Approximate values: calculated results with some random noise added.

The approximate DFT (r2SCAN) number for the segregation energy (from the interior of AlN) of selenium occupying the nitrogen site at the boundary between the AlN layer and the underlying GaN(0001) (2.85×10¹⁴ per cm²) is -0.8 eV.
Approximate hybrid DFT (HSE06) predicts the segregation energy (from the interior of In0.25Ga0.75As) for Cd_Ga or Cd_In at the In$_{0.25}$Ga$_{0.75}$As/GaAs(001) interface (1.56×10¹⁴ per cm²) to be about 0.12 eV.
Here the segregation energy (from the interior of GaAs) for Al_Ga or Al_In at the In$_{0.5}$Ga$_{0.5}$P/GaAs(001) interface (1.56×10¹⁴ per cm²) is given by approximate DFT (r2SCAN) as -0.11 eV.
The approximate hybrid DFT (HSE06) segregation energy (from the interior of Ge) for Al replacing Ge or Si at the interface between Ge and the Si(111) substrate (1.95×10¹⁴ per cm²) is about 0.06 eV.
Going by approximate hybrid DFT (HSE06), the segregation energy (from the interior of In0.5Al0.5As) for Mn_Al or Mn_In at the In$_{0.5}$Al$_{0.5}$As/InP(001) interface (1.43×10¹⁴ per cm²) should be 0.07 eV.
In the case of Sn in place of Ge or Si at the interface of Ge on Si0.25Ge0.75(001) (1.59×10¹⁴ per cm²) (remark: the alloy is an ordered stand-in), the segregation energy (from the interior of Si0.25Ge0.75) from approximate DFT (r2SCAN) is -0.04 eV.
With exchange and correlation described by approximate hybrid DFT (HSE06), the segregation energy (from the interior of Si0.5Ge0.5) for substitutional P on Ge or Si sites at the Si$_{0.5}$Ge$_{0.5}$/Si(001) interface (1.69×10¹⁴ per cm²) (remark: the alloy is an ordered stand-in) is about -0.05 eV.
The segregation energy (from the interior of Si0.5Ge0.5) obtained with approximate hybrid DFT (HSE06) for Zn in place of Ge or Si at the interface of Si0.5Ge0.5 on Si(111) (1.95×10¹⁴ per cm²) (remark: the alloy is an ordered stand-in) is 0.00 eV.
For the segregation energy (from the interior of In0.25Ga0.75N) for Sc in place of Ga or In at the interface of In0.25Ga0.75N on GaN(0001) (2.85×10¹⁴ per cm²) (remark: a nearly equal site gives another shift), the approximate DFT (r2SCAN) value is 0.0 eV.
